Values estimated by a neural network for possibly hypothetical materials (not simulated directly)

Calculations on MnSbO₅ in P2₁/c, #14 with ML-r2SCAN+U yield a bulk elastic modulus of 119 GPa.